Estimates, from a fitted model

# ML-estimated volume modulus [GPa]; ML-estimated formation enthalpy [eV/atom]; ML-estimated volume per atom V₀ [Å³ per atom]; ML-estimated Debye temperature Θ_D [K]; ML-estimated shear modulus [gigapascals]
Eu1.5Fe0.5O3, 150, -3.05, 13.76, 381, 58
Co3C0.9Os0.1, 240, 0.07, 9.60, 411, 76
Zr2.86N3.64O0.36, 220, -1.94, 11.41, 570, 120
Lu3Ga5O12, 180, -2.91, 11.35, 505, 90
Zn2CrRh (No. 166), 140, -0.26, 13.74, 339, 57
Eu3CuTa2O9 (No. 221), 150, -3.13, 12.92, 371, 67
Zn0.96Be0.04Te, 52, -0.59, 27.8, 229, 24
NaVPt2O6, 110, -1.45, 12.23, 328, 42
Al2.01SiO2F4H0.43, 80, -3.37, 10.98, 606, 60
TlFeF4, 38, -2.34, 15.73, 244, 19
Sr0.5Pb0.5Ru2O6, 150, -1.36, 11.98, 413, 63
Tb2Sn1.95Pt0.05O7, 200, -2.88, 12.76, 504, 90
CrCoPt, 210, -0.14, 13.02, 382, 100
MgOsP, 150, -0.50, 14.85, 349, 80
N2FeSi, 200, -0.78, 10.37, 692, 110
AgBSr, 59, -0.11, 22.0, 260, 28